1. orthorhombic AgSm2RbS4 in Cmcm, #63: ML-DFT-r2SCAN phonon free energy at 50 K 28.3 meV/atom
2. tetragonal HfCrMnO6 in P4_2nm, #102: ML-r²SCAN+U C13 164 GPa